Estimated by a model fitted to DFT

Q: What does ML-r2SCAN meta-GGA give for Lu migration by the vacancy mechanism in CoSi2 (Fm-3m) (fluorite-type, on Si's site, paired with a vacancy of Si)?
A: The migration barrier is 2.33 eV.

Task: estimate the ML-r2SCAN meta-GGA result for Biᵢ diffusion in 4H-SiC (neutral charge state).
Answer: migration barrier 2.21 eV

Q: What does ML-estimated HSE06 hybrid DFT give for the Cl(N)-Cd(Ga) associate in GaN?
A: The pair binding energy (positive if bound) for (Cd(Ga)-Cl(N))⁺¹ from Cd(Ga)⁻¹ + Cl(N)⁺² is 1.36 eV.

Q: What does ML-HSE06 hybrid DFT give for the Ti(In)-S(O) associate in InGaZnO₄ (P2/m) (ordered mixed crystal) (remark: shallow levels aren't counted)?
A: The transition level ε(+5/+3) measured from the VBM is 0.37 eV.

Task: estimate the surrogate HSE06 hybrid DFT result for the Se(O)-Ga(Zr) associate in m-ZrO₂.
Answer: pair binding energy (positive if bound) for (Ga(Zr)-Se(O))⁺⁵ from Ga(Zr)⁺¹ + Se(O)⁺⁴ 2.46 eV

Q: What does surrogate r2SCAN meta-GGA give for O-vacancy-assisted migration of O-site Cl in MgO (1+ charge state)?
A: The migration barrier is 4.81 eV.

Q: What does surrogate HSE06 hybrid DFT give for C on O's site next to Y on Ga's site in β-Ga2O3 (C2/m) (remark: shallow levels aren't counted)?
A: The transition level ε(+4/+3) measured from the VBM is 2 eV.

Task: estimate the ML-HSE06 hybrid DFT result for the V(Ge)-Al(Si) associate in zinc-blende Si₀.₅Ge₀.₅ (F-43m) (ordered mixed crystal) (remark: shallow levels aren't counted).
Answer: transition level ε(-1/-2) measured from the VBM 0.85 eV

Task: estimate the ML-predicted HSE06 hybrid DFT result for Li on B's site next to interstitial vanadium (V, which isn't a vacancy) in cubic BAs (F-43m).
Answer: pair binding energy (positive if bound) for EF at the CBM 1.16 eV

Task: estimate the surrogate HSE06 hybrid DFT result for the W(Zr)-Ta(Hf) associate in ordered Hf₀.₅Zr₀.₅O₂ (Pc) (ordered mixed crystal) (remark: shallow levels aren't counted).
Answer: transition level ε(-3/-4) measured from the VBM 5.37 eV

Q: What does ML-predicted HSE06 hybrid DFT give for P on Mo's site next to interstitial Ni in 2H-MoS2 (P63/mmc)?
A: The pair binding energy (positive if bound) for (P(Mo)-Niᵢ)⁻¹ from P(Mo)⁻¹ + Niᵢ⁰ is 0.47 eV.

Q: What does ML-predicted HSE06 hybrid DFT give for the V(P)-Re(In) associate in InP (remark: shallow levels aren't counted)?
A: The acceptor ionization energy (0/-1) is 1.22 eV.

Q: What does surrogate HSE06 hybrid DFT give for the F(Si)-Bi(Si) associate in Si (remark: shallow levels aren't counted)?
A: The transition level ε(+1/0) measured from the VBM is 0.49 eV.

Q: What does ML-HSE06 hybrid DFT give for Ti on Al's site next to interstitial vanadium (V, which isn't a vacancy) in wurtzite AlN (P63mc)?
A: The pair binding energy (positive if bound) for (Ti(Al)-vanadiumᵢ)⁻¹ from Ti(Al)⁻¹ + vanadiumᵢ⁰ is 1.3 eV.

Task: estimate the ML-predicted HSE06 hybrid DFT result for the Cuᵢ-W(Al) associate in theta-Al₂O₃ (remark: shallow levels aren't counted).
Answer: transition level ε(+3/+2) measured down from the CBM 4.42 eV

Q: What does ML-predicted r2SCAN meta-GGA give for Sᵢ diffusion in bixbyite Sc₂O₃ (neutral charge state)?
A: The migration barrier is 1.37 eV.

Task: estimate the ML-estimated HSE06 hybrid DFT result for interstitial Cl next to interstitial Cu in C (Fd-3m) (remark: shallow levels aren't counted).
Answer: acceptor ionization energy (0/-1) 4.92 eV

Q: What does ML-predicted HSE06 hybrid DFT give for the Cᵢ-Be(Ge) associate in alpha-quartz GeO₂?
A: The pair binding energy (positive if bound) for (Be(Ge)-Cᵢ)⁺¹ from Be(Ge)⁻¹ + Cᵢ⁺² is 4.29 eV.

Task: estimate the ML-estimated HSE06 hybrid DFT result for Mo on Hf's site next to Sc on Hf's site in HfO2 (Pca21).
Answer: pair binding energy (positive if bound) for neutral defects 2.74 eV

Task: estimate the ML-predicted HSE06 hybrid DFT result for the Feᵢ-Ti(In) associate in cubic In₂O₃ (remark: shallow levels aren't counted).
Answer: transition level ε(+4/+3) measured from the VBM 0.44 eV

Task: estimate the ML-estimated r2SCAN meta-GGA result for Ptᵢ diffusion in orthorhombic Si₂N₂O (2+ charge state).
Answer: migration barrier 0.97 eV

Task: estimate the ML-estimated HSE06 hybrid DFT result for the In(Sr)-Ga(Sr) associate in tetragonal SrTiO₃ (I4/mcm) (remark: shallow levels aren't counted).
Answer: acceptor ionization energy (0/-1) 3.36 eV

Task: estimate the ML-predicted r2SCAN meta-GGA result for Hfᵢ diffusion in tetragonal SnO (1+ charge state).
Answer: migration barrier 1.18 eV

Task: estimate the ML-estimated HSE06 hybrid DFT result for the S(N)-Mn(B) associate in BN (F-43m).
Answer: pair binding energy (positive if bound) for EF at the VBM -1.6 eV